Surrogate-model predictions

We ran surrogate r2SCAN+rVV10 on WC (10-10) on TiRe (100) and found that its work of separation is 5.9 J/m².

We ran surrogate r2SCAN+rVV10 on MoP (10-10) on CuScO2 (10-10) (remark: this method failed a lab check: work of separation) and found that its work of separation is 0.8 J/m².